Neural-network predictions (not calculations):

We ran ML-r2SCAN meta-GGA on tetragonal Nd2Mn4RhSi3 (P-4m2) and found that its T_vis of a 10 nm film is 25 %.

We ran ML-r2SCAN meta-GGA on PrNi7B4Pt2Rh4 (P42/nmc) and found that its T_vis of a 10 nm film is 21 %.